These calculated values have been blurred a little, so none is exact.

Note on Hf on Ge's site next to a vacancy of Ge in alpha-quartz GeO2 (P3121) (remark: v_Ge can rearrange into a lower defect): binding energy of the complex for neutral pair from neutral constituents (> 0 is attractive) with approximate HSE06 is about 1.92 eV.
What does approximate HSE06 give for the binding energy of the complex for neutral pair from neutral constituents (> 0 is attractive) of Ta_{W}-Cl_{S} in 2H-tungsten disulphide? about 1.77 eV.
This section concerns Mg_{Hf}-Mg_{Hf} in monoclinic hafnia (P21/c, No. 14) (remark: the host may rearrange around Mg_Hf–Mg_Hf(0)), whose binding energy of the complex for neutral pair from neutral constituents (> 0 is attractive) in approximate HSE06 is 0.12 eV.
The approximate HSE06 functional places the binding energy of the complex for neutral pair from neutral constituents (> 0 is attractive) for K_{i}-S_{O} in low quartz (silicon dioxide) (remark: the host may rearrange around S_O–K_i(0)) at about 0.43 eV.
With approximate HSE06, the binding energy of the complex for neutral pair from neutral constituents (> 0 is attractive) for a vacancy of Sn next to interstitial H in rutile SnO2 (P42/mnm) (remark: the host may rearrange around v_Sn–H_i(0); v_Sn–H_i can rearrange into a lower defect; v_Sn(0) can rearrange into a lower defect; the host may rearrange around v_Sn(0); v_Sn can rearrange into a lower defect) is about 3.1 eV.
For a system consisting of H_{i}-N_{O} in rhombohedral LAO, the approximate HSE06 binding energy of the complex for neutral pair from neutral constituents (> 0 is attractive) is about 4.45 eV.
Our approximate HSE06 estimate of the binding energy of the complex for neutral pair from neutral constituents (> 0 is attractive) for Vac_{O}-Ta_{Sn} in rutile stannic oxide (P42/mnm, No. 136) is -0.9 eV.
The approximate HSE06 functional places the binding energy of the complex for neutral pair from neutral constituents (> 0 is attractive) for Mg on Ga's site next to Mg on Ga's site in beta-Ga2O3 (C2/m) at -0.07 eV.
For Si_{Ga}-Si_{Ga} in hexagonal gallium(III) nitride, the approximate HSE06 binding energy of the complex for neutral pair from neutral constituents (> 0 is attractive) is -0.6 eV.
If you need the binding energy of the complex for neutral pair from neutral constituents (> 0 is attractive) for N_{O}-N_{O} in anatase titania (I41/amd, No. 141) (remark: a level of N_O–N_O may be missing), approximate HSE06 gives 1.7 eV.
Property: binding energy of the complex for neutral pair from neutral constituents (> 0 is attractive); system: Vac_{C}-Al_{Si} in 3C-silicon carbide (F-43m, No. 216) (remark: Al_Si(0) may not be converged); approximate HSE06 value: about 3.1 eV.
The binding energy of the complex for neutral pair from neutral constituents (> 0 is attractive) for B on C's site next to N on C's site in 4H-SiC (P63mc), according to approximate HSE06, is 3.1 eV.
Approximate HSE06 puts the binding energy of the complex for neutral pair from neutral constituents (> 0 is attractive) for Zn_{In}-F_{O} in cubic indium(III) oxide at 2.9 eV.
If you need the binding energy of the complex for neutral pair from neutral constituents (> 0 is attractive) for a vacancy of In next to a vacancy of O in InGaZnO4 (P2/m, an ordered alloy) (remark: the host may rearrange around v_In(0)), approximate HSE06 gives about 4.8 eV.
If approximate HSE06 is used for Hf_{Si}-F_{O} in alpha-quartz silicon dioxide (P3221, No. 154) (remark: the host may rearrange around F_O(0)), the resulting binding energy of the complex for neutral pair from neutral constituents (> 0 is attractive) is 0.36 eV.
For the binding energy of the complex for neutral pair from neutral constituents (> 0 is attractive) of C_{N}-Al_{Si} in beta-silicon nitride, approximate HSE06 yields 1.39 eV.
Estimated binding energy of the complex for neutral pair from neutral constituents (> 0 is attractive) for Cd on Ga's site next to Sc on Ga's site in wurtzite GaN (P63mc) (approximate HSE06): 0.22 eV.
The predicted binding energy of the complex for neutral pair from neutral constituents (> 0 is attractive) for Vac_{Hf}-Ti_{Hf} in hafnon (hafnium orthosilicate), using approximate HSE06, is about 1.04 eV.
